ML-r2SCAN+rVV10 shifted to the HSE06 gap gives CsHgInBr6 (P312, #149) a RI (long-wavelength limit) of 1.8.

ML-r2SCAN shifted to the HSE06 gap predicts that Ba2Na5Sr6Ag15Bi4S24 (P-1, #2) has a RI (long-wavelength limit) of 2.6.

ML-r2SCAN shifted to the HSE06 gap gives La3EuZr4O14 (R-3m) a RI (long-wavelength limit) of 2.0.

ML-r2SCAN+U shifted to the HSE06 gap gives AgNi2AsO6 (Cc) a RI (long-wavelength limit) of 2.8.

ML-r2SCAN+rVV10 shifted to the HSE06 gap gives PuN2Cl2 (C2/m) a RI (long-wavelength limit) of 1.8.

ML-r2SCAN shifted to the HSE06 gap predicts that CdThO3 (R-3, #148) has a RI (long-wavelength limit) of 2.0.

ML-r2SCAN shifted to the HSE06 gap gives Sr4GeSn (R-3m, #166) a RI (long-wavelength limit) of 3.3.

ML-r2SCAN+rVV10 shifted to the HSE06 gap gives C10H12N4O (P21, #4) a RI (long-wavelength limit) of 1.8.

ML-r2SCAN+rVV10 shifted to the HSE06 gap gives O18H21N (P-1, #2) a RI (long-wavelength limit) of 1.51.

ML-r2SCAN shifted to the HSE06 gap gives SrCa3IrO6 (C2, #5) a RI (long-wavelength limit) of 2.3.

ML-r2SCAN+rVV10 shifted to the HSE06 gap predicts that Cs2LiAcBr6 (Fm-3m, #225) has a RI (long-wavelength limit) of 1.8.

ML-r2SCAN shifted to the HSE06 gap with spin–orbit coupling predicts that RbPb(CO3)F (P-6m2, #187) has a RI (long-wavelength limit) of 1.8.

ML-r2SCAN shifted to the HSE06 gap gives Zn2B2O5 (P-1, #2) a RI (long-wavelength limit) of 1.7.

ML-r2SCAN shifted to the HSE06 gap gives Cs2(BF4)F2 (Cm, #8) a RI (long-wavelength limit) of 1.45.

ML-r2SCAN shifted to the HSE06 gap gives Pb2CdZn3W2O12 (I41/acd, #142) a RI (long-wavelength limit) of 2.2.

ML-r2SCAN+rVV10 shifted to the HSE06 gap predicts that BaZnGeS4 (Ama2, #40) has a RI (long-wavelength limit) of 2.2.

ML-r2SCAN shifted to the HSE06 gap predicts that LuTaO4 (C2/c, #15) has a RI (long-wavelength limit) of 2.1.

ML-r2SCAN+rVV10 shifted to the HSE06 gap gives KBa6CaBi3Te3 (R3) a RI (long-wavelength limit) of 2.8.

ML-r2SCAN+rVV10 shifted to the HSE06 gap gives BaRaNi2O5 (P42/m, #84) a RI (long-wavelength limit) of 2.3.

ML-r2SCAN shifted to the HSE06 gap predicts that Ba8MnTc3H32 (P-1, #2) has a RI (long-wavelength limit) of 2.0.

ML-r2SCAN+rVV10 shifted to the HSE06 gap predicts that S6PF15 (R-3, #148) has a RI (long-wavelength limit) of 1.7.

ML-r2SCAN+U shifted to the HSE06 gap gives SrFe2(AsO4)2 (P-1, #2) a RI (long-wavelength limit) of 1.8.

ML-r2SCAN+rVV10 shifted to the HSE06 gap predicts that Rb4Na3LiTe3S (P4/nmm) has a RI (long-wavelength limit) of 2.0.

ML-r2SCAN shifted to the HSE06 gap gives TiSnPd6O16 (R3m, #160) a RI (long-wavelength limit) of 2.6.

ML-r2SCAN+rVV10 shifted to the HSE06 gap gives Cu2ThBr8 (C2/m, #12) a RI (long-wavelength limit) of 2.0.

ML-r2SCAN shifted to the HSE06 gap predicts that Ba5Ta2O9Cl2 (P63/mmc, #194) has a RI (long-wavelength limit) of 1.8.

ML-r2SCAN+U shifted to the HSE06 gap predicts that CaFeSbO6 (P-43m, #215) has a RI (long-wavelength limit) of 2.3.

ML-r2SCAN shifted to the HSE06 gap predicts that K2Se (Cmcm, #63) has a RI (long-wavelength limit) of 1.8.

ML-r2SCAN+rVV10 shifted to the HSE06 gap gives K2Lu2Ge5As2Se9 (P1, #1) a RI (long-wavelength limit) of 2.8.

ML-r2SCAN+rVV10 shifted to the HSE06 gap predicts that AgK2LiCl4 (Cmcm, #63) has a RI (long-wavelength limit) of 1.6.

ML-r2SCAN shifted to the HSE06 gap gives NaAl4Ge4RhO16 (C2/m) a RI (long-wavelength limit) of 1.8.

ML-r2SCAN+rVV10 shifted to the HSE06 gap predicts that Na2LiLaCl6 (R3, #146) has a RI (long-wavelength limit) of 1.6.